| Compound | Symmetry | Method | Result |
|---|---|---|---|
| tetragonal Lu2SO6 | P4_2/mnm, tetragonal | ML-DFT (r2SCAN) | mean lattice thermal conductivity with one isotope of each element at 300 K by the Boltzmann equation in r2SCAN 8.9 W/(m K) |
| ZnSiBr6 | P-1 | ML-r2SCAN+U+rVV10 | formation energy -0.87 eV/atom |